According to ML-DFT-r2SCAN, Ni-Al-B-Si glass (10 at.% Al, 8 at.% B and 6 at.% Si, balance Ni) (remark: a learned potential made the glass) has an energy of formation of -0.20 eV per atom. At the ML-r2SCAN+rVV10 level, the SiO2(001) (α-cristobalite structure)–Sr(001) interface (remark: this method failed a lab check) shows a W_sep of 2.34 J/m^2. According to ML-r2SCAN+rVV10, a (110)-oriented RbNaPbO3 surface [Cmcm] has an ionization potential of 4.37 eV. At the ML-DFT-r2SCAN level, Mg6Sn2CO [Fm-3m] shows an estimated VBM–CBM gap of 0.00 eV.